Rough figures, taken from calculations and perturbed at random

compound	space group	system	functional	remark	result
monoclinic ZrO2	P21/c	Cl on O's site next to La on Zr's site	approximate HSE06	-	(2+/4+) thermodynamic transition level above the valence band edge 0.6 eV
ferroelectric orthorhombic HfO₂	-	lanthanum dopant on a hafnium site adjacent to a tantalum dopant on a hafnium site	approximate HSE06	some electrons of La_Hf–Ta_Hf(-5) may be the host's own; La_Hf–Ta_Hf(-5) may not be converged; some electrons of La_Hf–Ta_Hf(-6) may be the host's own; La_Hf–Ta_Hf(-6) may not be converged	(6-/5-) thermodynamic transition level above the valence band edge 5.75 eV